Sc2Si2O7 (C2/m) by ML-DFT (r2SCAN) -> hole density of states mass 5.6 m_e
Mo33N40 (P-1) by ML-DFT (r2SCAN) -> net magnetic moment 0.000 μB/atom
olivine LiCaAsO4 by ML-DFT (r2SCAN) -> highest polar longitudinal frequency 919 cm-1
Pr2Pt2In (P4/mbm) by ML-DFT (r2SCAN) -> interband ε2 (1 eV) 36.0
(11-23) Sb4Te6As2SeS2 surface (R-3m), from the bulk band edges by ML-r2SCAN+rVV10 -> electron affinity 4.45 eV
Hg2CdO2(SO4) (P-1) by ML-r2SCAN shifted to the HSE06 gap -> birefringence at long wavelengths 0.207
Ca2LaIn9 (P4/mmm) by ML-DFT (r2SCAN) -> elastic constant (C66) 28.5 GPa
Ba2Al2SO4 (Pnma) by ML-r2SCAN+SOC -> valence spin splitting coefficient α 0.0000 eV Å